film of Zr₃Co on a-HfO₂
functional: ML-r²SCAN
remark: a learned potential made the glass; this method failed a lab check
effective gate work function φ_m,eff: 3.49 eV

film of Nb₃Au on a-HfO₂
functional: ML-r²SCAN
remark: a learned potential made the glass; this method failed a lab check
effective gate work function φ_m,eff: 3.85 eV

film of crystalline La₃ScN₄ on a-HfO₂, with 7 O/nm² at the interface
functional: ML-r²SCAN
remark: a learned potential made the glass; this method failed a lab check
effective gate work function φ_m,eff: 3.94 eV

film of MoOs on a-ZrO₂, with 2 O/nm² at the interface
functional: ML-r²SCAN
remark: a learned potential made the glass; this method failed a lab check
effective gate work function φ_m,eff: 4.31 eV

largely disordered LaMg on amorphous ZrO2
functional: ML-r²SCAN
remark: a learned potential made the glass; this method failed a lab check
effective gate work function φ_m,eff: 3.50 eV

film of crystalline Zr₃CoN₄ on a-Al₂O₃
functional: ML-r²SCAN
remark: a learned potential made the glass; this method failed a lab check
effective gate work function φ_m,eff: 3.31 eV

film of Ti₃Mo on a-Al₂O₃
functional: ML-r²SCAN
remark: a learned potential made the glass; this method failed a lab check
effective gate work function φ_m,eff: 3.72 eV

film of RuTa on a-ZrO₂
functional: ML-r²SCAN
remark: a learned potential made the glass; this method failed a lab check
effective gate work function φ_m,eff: 4.05 eV

film of crystalline Ta₃SrN₄ on a-HfO₂, with 4.5 O/nm² at the interface
functional: ML-r²SCAN
remark: a learned potential made the glass; this method failed a lab check
effective gate work function φ_m,eff: 4.04 eV

film of Ta₃Ge on a-HfO₂
functional: ML-r²SCAN
remark: a learned potential made the glass; this method failed a lab check
effective gate work function φ_m,eff: 3.87 eV

film of crystalline Ti₃AlN₄ on a-HfSiO₄, with 4.5 O/nm² at the interface
functional: ML-r²SCAN
remark: a learned potential made the glass; this method failed a lab check
effective gate work function φ_m,eff: 5.25 eV

film of PtRh on a-SiO₂
functional: ML-r²SCAN
remark: a learned potential made the glass; this method failed a lab check
effective gate work function φ_m,eff: 4.90 eV

film of Au₃Pt on a-ZrO₂
functional: ML-r²SCAN
remark: a learned potential made the glass; this method failed a lab check
effective gate work function φ_m,eff: 4.97 eV

FeNi on amorphous HfO2 with 2 O/nm² between them
functional: ML-r²SCAN
remark: a learned potential made the glass; this method failed a lab check
effective gate work function φ_m,eff: 4.58 eV

IrLa on amorphous HfSiO4
functional: ML-r²SCAN
remark: a learned potential made the glass; this method failed a lab check
effective gate work function φ_m,eff: 3.72 eV

largely disordered La on amorphous HfSiO4 with 4.5 O/nm² between them
functional: ML-r²SCAN
remark: a learned potential made the glass; this method failed a lab check
effective gate work function φ_m,eff: 3.60 eV

film of Sc₃Be on a-Al₂O₃
functional: ML-r²SCAN
remark: a learned potential made the glass; this method failed a lab check
effective gate work function φ_m,eff: 3.46 eV

film of Nb₃Y on a-ZrO₂
functional: ML-r²SCAN
remark: a learned potential made the glass; this method failed a lab check
effective gate work function φ_m,eff: 3.62 eV

film of LuBi₃ on a-ZrO₂
functional: ML-r²SCAN
remark: a learned potential made the glass; this method failed a lab check
effective gate work function φ_m,eff: 3.74 eV

film of VSi on a-HfO₂
functional: ML-r²SCAN
remark: a learned potential made the glass; this method failed a lab check
effective gate work function φ_m,eff: 4.02 eV

Tl3Cr on amorphous SiO2
functional: ML-r²SCAN
remark: a learned potential made the glass; this method failed a lab check
effective gate work function φ_m,eff: 3.75 eV

crystalline HfNiC2 on amorphous HfSiO4
functional: ML-r²SCAN
remark: a learned potential made the glass; this method failed a lab check
effective gate work function φ_m,eff: 4.43 eV

film of largely disordered Ni₃Hf on a-ZrO₂, with 2 O/nm² at the interface
functional: ML-r²SCAN
remark: a learned potential made the glass; this method failed a lab check
effective gate work function φ_m,eff: 3.82 eV

film of crystalline Nb₃WC₄ on a-Al₂O₃
functional: ML-r²SCAN
remark: a learned potential made the glass; this method failed a lab check
effective gate work function φ_m,eff: 4.04 eV

film of Pd₃Ti on a-HfSiO₄
functional: ML-r²SCAN
remark: a learned potential made the glass; this method failed a lab check
effective gate work function φ_m,eff: 4.51 eV

film of crystalline Os₃Tc on a-ZrO₂
functional: ML-r²SCAN
remark: a learned potential made the glass; this method failed a lab check
effective gate work function φ_m,eff: 4.48 eV

crystalline Mo3ZrN4 on amorphous ZrO2 with 7 O/nm² between them
functional: ML-r²SCAN
remark: a learned potential made the glass; this method failed a lab check
effective gate work function φ_m,eff: 4.80 eV

film of NbSn on a-Al₂O₃
functional: ML-r²SCAN
remark: a learned potential made the glass; this method failed a lab check
effective gate work function φ_m,eff: 4.47 eV

film of VTi on a-SiO₂
functional: ML-r²SCAN
remark: a learned potential made the glass; this method failed a lab check
effective gate work function φ_m,eff: 3.79 eV

film of Ba₃Rh on a-ZrO₂
functional: ML-r²SCAN
remark: a learned potential made the glass; this method failed a lab check
effective gate work function φ_m,eff: 3.53 eV

film of BaOs on a-ZrO₂, with 4.5 O/nm² at the interface
functional: ML-r²SCAN
remark: a learned potential made the glass; this method failed a lab check
effective gate work function φ_m,eff: 3.47 eV

crystalline Hf3WC4 on amorphous ZrO2 with 7 O/nm² between them
functional: ML-r²SCAN
remark: a learned potential made the glass; this method failed a lab check
effective gate work function φ_m,eff: 3.66 eV